Surrogate-model predictions

compound  case  method  remark  transition level for +1/0 relative to the VBM [eV]
4H-SiC  1NN complex of In at a site normally held by C with Ti at a site normally held by Si  estimated HSE06  shallow levels aren't counted  1.11